Hf10Co3Sb3 in Cmcm, (111) surface / ML-RPBE / RPBE ΔE_ads(*N): -2.67 eV